Output of a DFT surrogate (not simulated directly).

Task: estimate the ML-HSE result for the (110) surface of AgCd2GaS4 (I-42m) (from the bulk band edges).
Answer: E_vac − E_VBM 6.63 eV

Task: estimate the ML-r2SCAN+rVV10 result for a (20-1)-oriented monoclinic Sc7Cl10 surface (C2/m) (from the bulk band edges).
Answer: E_vac − E_VBM 4.10 eV

Q: What does ML-HSE give for a (001)-oriented orthorhombic NaInO2 surface (F222) (from the bulk band edges)?
A: The E_vac − E_VBM is 6.15 eV.

Task: estimate the ML-r2SCAN+rVV10 result for a (12-1)-oriented triclinic C20H18B2N2O12 surface (P-1) (from the bulk band edges).
Answer: E_vac − E_VBM 6.37 eV

Q: What does ML-r2SCAN+rVV10 give for a (10-10)-oriented hexagonal BaSb surface (P-62m) (from the bulk band edges)?
A: The E_vac − E_VBM is 2.99 eV.

Task: estimate the ML-r2SCAN+U result for a (31-2)-oriented monoclinic RbNiO2 surface (C2/m) (from the bulk band edges).
Answer: E_vac − E_VBM 4.35 eV

Task: estimate the ML-HSE result for a (001)-oriented orthorhombic Ca2In5As5 surface (Pnma) (from the bulk band edges).
Answer: E_vac − E_VBM 4.04 eV

Q: What does ML-HSE give for a (100)-oriented orthorhombic CaB2C14 surface (Cmm2) (from the bulk band edges)?
A: The E_vac − E_VBM is 2.57 eV.

Task: estimate the ML-r²SCAN result for the (1-10) surface of Cs2In2O(VO4)2 (P-1) (from the bulk band edges).
Answer: E_vac − E_VBM 6.57 eV

Task: estimate the ML-HSE result for the (100) surface of AlVO4 (C2/m) (from the bulk band edges).
Answer: E_vac − E_VBM 10.69 eV

Q: What does ML-r2SCAN+U give for a (010)-oriented monoclinic CdV4O11 surface (C2/m) (from the bulk band edges)?
A: The E_vac − E_VBM is 7.97 eV.

Task: estimate the ML-HSE result for the (100) surface of Sr2Nb2O7 (P21) (from the bulk band edges).
Answer: E_vac − E_VBM 6.94 eV

Task: estimate the ML-HSE result for a (001)-oriented tetragonal Sr4Sb2O surface (I4/mmm) (from the bulk band edges).
Answer: E_vac − E_VBM 3.94 eV

Task: estimate the ML-r2SCAN+U result for a (100)-oriented orthorhombic InWO4 surface (Cmmm) (from the bulk band edges).
Answer: E_vac − E_VBM 6.56 eV

Task: estimate the ML-HSE result for the (101) surface of CuPd2O3 (I41/amd) (from the bulk band edges).
Answer: E_vac − E_VBM 6.01 eV

Task: estimate the ML-r2SCAN+rVV10 result for a (011)-oriented monoclinic C7H3CdNO4 surface (P21/c) (from the bulk band edges).
Answer: E_vac − E_VBM 6.70 eV